Surrogate-model predictions

Q: What does ML-predicted r2SCAN+rVV10 give for a Sc$_{3}$InN (100)/PdHg (110) stack?
A: The work of separation is 2.66 J/m².